Surrogate-model predictions

Q: What does ML-r2SCAN give for the O_C-V_C pair in the 0 charge state in 3C-SiC?
A: The rate-limiting migration barrier is 3.95 eV.